Values estimated by a neural network (not simulated directly).

compound & theory & remark & conduction band discontinuity ΔE$_c$ (positive if higher in In$_{0.625}$Ga$_{0.375}$P) [eV] \\
\hline
In0.0625Al0.9375P/In0.625Ga0.375P on GaAs(001) & ML-HSE06+SOC & this method failed a lab check & 0.25 \\